Surrogate-model predictions

According to ML-HSE06, the first-neighbour pair formed by the F_O substitutional defect and an extra Li atom between lattice sites in MgO (Fm-3m) has a binding energy of the 0 complex of 0.33 eV.

At the ML-estimated HSE06 level, Ga at a site normally held by Si with a single Sn atom replacing Hf as its nearest neighbour in zircon-type HfSiO4 shows a binding energy (positive if they attract) (between neutral defects) of 0.23 eV.